Surrogate-model predictions for known or invented materials (not calculations):

With ML-r2SCAN, we obtain for the (010) facet of orthorhombic AuGeSe (Pbcn, orthorhombic) a surface energy per unit area of 0.2 J/m^2. With ML-r2SCAN+rVV10 with HSE06 band edges, we obtain for P-43m Cu3VSe4(110) on P42/mnm SiO2(100) an E_v(Cu₃VSe₄) - E_v(SiO₂) of 4.8 eV. With ML-r2SCAN, we obtain for Ca2YCo3Ni3 (Cmcm) a modulus of rigidity (G) of 38 GPa. With ML-r2SCAN+rVV10, we obtain for the (100) facet of orthorhombic BaLuCdPSe₂ (Cmcm, orthorhombic) an ionization potential (IP) of 4.5 eV. With ML-HSE06 with spin–orbit coupling, we obtain for InₓGa₁₋ₓAs (x = 0.5)/In₀.₂₅Al₀.₂₅Ga₀.₅As₀.₀₆₂₅P₀.₉₃₇₅ grown on GaAs(001) (remark: this method failed a lab check) an E_v(In₀.₅Ga₀.₅As) - E_v(In₀.₂₅Al₀.₂₅Ga₀.₅As₀.₀₆₂₅P₀.₉₃₇₅) of 0.7 eV. With an ML model of a dielectric-dependent hybrid with spin–orbit coupling, we obtain for LaAlₓGa₁₋ₓO₃ (x = 0.25)/PbZrₓSn₁₋ₓO₃ (x = 0.75) grown on LSAT(001) (remark: this method failed a lab check) an E_v(LaAl₀.₂₅Ga₀.₇₅O₃) - E_v(PbZr₀.₇₅Sn₀.₂₅O₃) of -0.9 eV. With ML-r2SCAN with HSE06 band edges, we obtain for N on O's site in BaBPO5 (P3221) (remark: further charges may be stable) an E(0/-) - E_VBM of 2.3 eV. With ML-r2SCAN+rVV10, we obtain for bilayer CaSe (remark: this method failed a lab check) a work of adhesion (W_ad) of 0.30 J/m^2. Calculations on tetragonal Tl₁₂Re₂TcO₁₅ (I4/m, tetragonal) with ML-r2SCAN yield a modulus of rigidity (G) of 13 GPa. With ML-r2SCAN, we obtain for the (1-11) facet of triclinic AlZr₂Se₆ (P-1, triclinic) an E_ad of O using r²SCAN of 0.6 eV. Calculations on orthorhombic Gd₃UO₄Cl₄ (Pmm2, orthorhombic) with ML-r2SCAN+U yield a hole effective mass of 17 m₀. With ML-r2SCAN, we obtain for monoclinic Zr₃ZnCdO₈ (Cc, monoclinic) a modulus of rigidity (G) of 57 GPa. Calculations on tetragonal Hg₈At₄I₃Cl₉ (P-42m, tetragonal) with ML-HSE06 yield an estimated electronic band gap of 2.1 eV. With ML-r2SCAN, we obtain for amorphous Ti81P8Ta11 (remark: a learned potential made the glass) a density (d) of 6.0 g cm⁻³. Calculations on orthorhombic Y₃Mn₁₃AlCoAg₃ (Aea2, orthorhombic) with ML-r2SCAN yield a ħω_p (r²SCAN) of 1.5 eV. With ML-r2SCAN with HSE06 band edges, we obtain for La_Sb in monoclinic LaSb₃O₉ (P2₁/m, monoclinic) (in the growth that favours it most) (remark: further charges may be stable) a defect formation energy with E_F halfway between the VBM and CBM of 4.2 eV.